Ge₄N (R-3m)
functional: ML-r²SCAN
Young's modulus: 125 GPa

CaLaMgSi₃ (Fmmm)
functional: ML-r²SCAN
Young's modulus: 117 GPa

MgNi2 (Fd-3m)
functional: ML-PBEsol
Young's modulus: 178 GPa

Y₂Co₃GaAl₄ (P-4m2)
functional: ML-r²SCAN
Young's modulus: 95 GPa